Surrogate-model predictions

SrPd2(100) (Fd-3m) deposited on ScAl3C3(0001) (P63/mmc) by estimated r²SCAN+rVV10 (remark: this method failed a lab check: work of separation) → work of separation 2.68 J/m²
Sc3InN(110) (Pm-3m) deposited on TbHg(100) (Pm-3m) by estimated r²SCAN+rVV10 → work of separation 2.61 J/m²
MgF2(100) (P42/mnm) deposited on CsF(100) (Fm-3m) by estimated r²SCAN+rVV10 → work of separation 0.27 J/m²
Pm-3m TmAu(110) on Pm-3m Ti3AlN(110) by estimated r²SCAN+rVV10 → work of separation 3.11 J/m²
La(111) (Fm-3m) deposited on Ti3SiC2(0001) (P63/mmc) by estimated r²SCAN+rVV10 → work of separation 3.12 J/m²
Na2HgO2(110) (I4/mmm) deposited on RuSi(110) (P213) by estimated r²SCAN+rVV10 → work of separation 2.22 J/m²
P63/mmc TiSe(10-10) on I4/mcm TiSb2(101) by estimated r²SCAN+rVV10 → work of separation 1.1 J/m²
Tl(0001) on YF3(010) by estimated r²SCAN+rVV10 (remark: this method failed a lab check: a work of adhesion's change between two substrates) → work of separation 0.31 J/m²
LaCu2(10-11) (P6/mmm) deposited on BaAgP(11-20) (P63/mmc) by estimated r²SCAN+rVV10 (remark: this method failed a lab check: work of separation) → work of separation 1.49 J/m²
P63/mmc Ho(0001) on Fm-3m TaN(100) by estimated r²SCAN+rVV10 → work of separation 2.91 J/m²
P-3m1 La2O3(01-11) on R-3m NaN3(01-12) by estimated r²SCAN+rVV10 → work of separation 0.57 J/m²
CuAu(110) (P4/mmm) deposited on KSmS2(0001) (R-3m) by estimated r²SCAN+rVV10 (remark: this method failed a lab check: work of separation) → work of separation 0.35 J/m²
Pm-3m LaZn(100) on Cmcm ScGe2(021) by estimated r²SCAN+rVV10 → work of separation 2.61 J/m²
P4/mmm BaNb7O9(001) on I-43d Y2C3(100) by estimated r²SCAN+rVV10 → work of separation 1.77 J/m²
Hf5Ge3(10-11) (P63/mcm) deposited on Li2Te(111) (Fm-3m) by estimated r²SCAN+rVV10 (remark: this method failed a lab check: work of separation) → work of separation 1.02 J/m²
I41/amd Sn(101) on R-3c InF3(01-12) by estimated r²SCAN+rVV10 (remark: this method failed a lab check: work of separation) → work of separation 0.77 J/m²